Surrogate-model predictions for known or invented materials

crystal & space group & case & method & result \\
\hline
Y12Si5S28 & #1 & at T = 300 K & ML-r²SCAN+rVV10 & kL (no isotope scattering) 1.22 W/(m K) \\
Y2Al2IrO8 & #180 & at T = 300 K & ML-r2SCAN & kL (no isotope scattering) 5.9 W/(m K) \\
K3BTe3 & #22 & - & ML-r2SCAN & direction-averaged phonon thermal conductivity of the isotopically pure crystal at 300 K from the Boltzmann transport equation with r2SCAN 0.35 W/(m K) \\
Bi2B3Br3 & #1 & at T = 300 K & ML-r²SCAN+rVV10 & kL (no isotope scattering) 0.81 W/(m K) \\
Li12LaY3Bi8S24 & #1 & at T = 300 K & ML-r2SCAN & kL (no isotope scattering) 1.08 W/(m K) \\
KNaLiP7 & Pbca & - & ML-r²SCAN+rVV10 & direction-averaged phonon thermal conductivity of the isotopically pure crystal at 300 K from the Boltzmann transport equation with r2SCAN 0.48 W/(m K) \\
Sr2InTaS6 & #225 & temperature: 300 & ML-r2SCAN & direction-averaged phonon thermal conductivity of the isotopically pure crystal at 300 K from the Boltzmann transport equation with r2SCAN 1.47 W/(m K) \\
BaMg2As2 & #164 & at T = 300 K & ML-r2SCAN & kL (no isotope scattering) 6.9 W/(m K) \\
Pb2Ga2S5 & Pbca & - & ML-r²SCAN+rVV10 & direction-averaged phonon thermal conductivity of the isotopically pure crystal at 300 K from the Boltzmann transport equation with r2SCAN 0.74 W/(m K) \\
K2Ag2GeBr6 & C2/m & at 300 K & ML-r²SCAN+rVV10 & kL (no isotope scattering) 0.40 W/(m K) \\
RbPuCl6 & #163 & at T = 300 K & ML-r²SCAN+rVV10 & kL (no isotope scattering) 0.50 W/(m K) \\
NaAlSe2 & Pna21 & at 300 K & ML-r²SCAN+rVV10 & kL (no isotope scattering) 1.64 W/(m K) \\
Cd3Se2S & #9 & - & ML-r²SCAN+rVV10 & direction-averaged phonon thermal conductivity of the isotopically pure crystal at 300 K from the Boltzmann transport equation with r2SCAN 5.3 W/(m K) \\
Al2GeS & #122 & - & ML-r2SCAN & direction-averaged phonon thermal conductivity of the isotopically pure crystal at 300 K from the Boltzmann transport equation with r2SCAN 18.9 W/(m K) \\
HoTaO4 & #14 & at T = 300 K & ML-r2SCAN & kL (no isotope scattering) 3.8 W/(m K) \\
Ra6Te3Se2S & #12 & at T = 300 K & ML-r²SCAN+rVV10 & kL (no isotope scattering) 2.68 W/(m K) \\
GdScV2S8 & #119 & - & ML-r2SCAN & direction-averaged phonon thermal conductivity of the isotopically pure crystal at 300 K from the Boltzmann transport equation with r2SCAN 1.69 W/(m K) \\
BaMg2Si3O9 & #8 & at T = 300 K & ML-r2SCAN & kL (no isotope scattering) 2.76 W/(m K) \\
Sc3Nb3Ge2O16 & #1 & at T = 300 K & ML-r2SCAN & kL (no isotope scattering) 3.9 W/(m K) \\
AsOI2 & #12 & at T = 300 K & ML-r²SCAN+rVV10 & kL (no isotope scattering) 1.11 W/(m K) \\
BaSrSi2Ge2O10 & #26 & at T = 300 K & ML-r2SCAN & kL (no isotope scattering) 2.09 W/(m K) \\
ThCuP4PtSeO13 & #15 & at T = 300 K & ML-r2SCAN & kL (no isotope scattering) 1.59 W/(m K) \\
KNiIrF6 & #156 & at T = 300 K & ML-r²SCAN+U & kL (no isotope scattering) 1.76 W/(m K) \\
Sr2CaAl2P4 & #12 & at T = 300 K & ML-r²SCAN+rVV10 & kL (no isotope scattering) 4.1 W/(m K) \\